Machine-learning estimates, not calculations

At the ML-HSE06 level, the C(O)–C(O) complex in ZnO (remark: shallow levels aren't counted) shows a triple donor level (3+/2+) below E_c of 1.57 eV. According to surrogate HSE06, the Crᵢ–As(O) complex in bixbyite In₂O₃ (Ia3̄, #206) (remark: shallow levels aren't counted) has a transition level (5+/3+) above E_v of 0.92 eV. At the surrogate HSE06 level, interstitial Be next to interstitial Ga in beta-Ga2O3 (C2/m) shows an E_bind (E_F at midgap, energy released on pairing) of -1.47 eV. According to ML-estimated HSE06, the Na(Mo)–B(Mo) complex in 2H-MoS₂ (P6₃/mmc, #194) has an E_bind (neutral pair from neutral constituents, energy released on pairing) of 1.78 eV. At the ML-HSE06 level, Si on Ge's site next to interstitial C in diamond-cubic Ge (Fd-3m) (remark: shallow levels aren't counted) shows a donor level (+/0) above E_v of 0.04 eV. At the ML-estimated HSE06 level, C on Si's site next to interstitial Cu in 4H-SiC (P63mc) shows an E_bind (neutral pair from neutral constituents, energy released on pairing) of 1.55 eV. According to ML-HSE06, the Mo(Zr)–B(Zr) complex in monoclinic ZrO₂ (remark: shallow levels aren't counted) has a double donor level (2+/+) above E_v of 0.65 eV. At the estimated HSE06 level, the Fᵢ–Re(Hf) complex in monoclinic HfO₂ (P2₁/c, #14) shows an E_bind ((Re(Hf)–Fᵢ)²⁻ from Re(Hf)⁻ + Fᵢ⁻, energy released on pairing) of -0.03 eV. At the ML-predicted r2SCAN level, the P–vacancy pair moving on the Ga sublattice in GaN (charge state -1) shows a migration barrier of 3.63 eV. According to ML-HSE06, the Ca(In)–As(In) complex in InP has an E_bind ((As(In)–Ca(In))⁰ from As(In)⁺ + Ca(In)⁻, energy released on pairing) of 0.48 eV. According to ML-HSE06, the Si(Se)–In(W) complex in 2H-WSe₂ has an E_bind ((In(W)–Si(Se))³⁻ from In(W)²⁻ + Si(Se)⁻, energy released on pairing) of -0.72 eV. According to ML-HSE06, the Fᵢ–Mg(B) complex in cubic BN has an E_bind (neutral pair from neutral constituents, energy released on pairing) of 2.78 eV. At the ML-estimated HSE06 level, the Mo(Ga)–C(Ga) complex in CuAu-I ordered In₀.₅Ga₀.₅As (P4̄m2, #115) (ordered alloy) shows an E_bind ((C(Ga)–Mo(Ga))⁰ from C(Ga)⁺ + Mo(Ga)⁰ + e⁻, energy released on pairing) of 0.13 eV. According to surrogate HSE06, the In(Hf)–B(Hf) complex in monoclinic ordered Hf₀.₅Zr₀.₅O₂ (Pc, #7) (ordered alloy) has an E_bind ((B(Hf)–In(Hf))⁰ from B(Hf)⁺ + In(Hf)⁻, energy released on pairing) of 1.1 eV. At the surrogate HSE06 level, Sc on Sn's site next to interstitial Cl in alpha-SnO (P4/nmm) shows an E_bind (E_F at the VBM, energy released on pairing) of 0.32 eV. According to estimated HSE06, the Hᵢ–Y(Si) complex in β-Si₃N₄ (remark: shallow levels aren't counted) has a donor level (+/0) above E_v of 0.13 eV.